Estimates for ideal, clean interfaces

According to ML-r2SCAN+rVV10, I-43d Th3P4(110) on Fm-3m KCl(110) has an interface separation energy of 0.54 J/m2. At the ML-r2SCAN+rVV10 level, a cubic Li(100)/trigonal Sc2C(10-10) stack shows an interface separation energy of 1.53 J/m2.